Learned estimates of DFT results for possibly hypothetical materials (not simulated directly).

A Si-site vacancy (VSi) in SnBeISi (P1, triclinic) was studied in ML-r²SCAN with HSE06 band edges (remark: further charges may be stable), where its charge-state transition level (0/+1) referenced to the VBM equals 0.11 eV.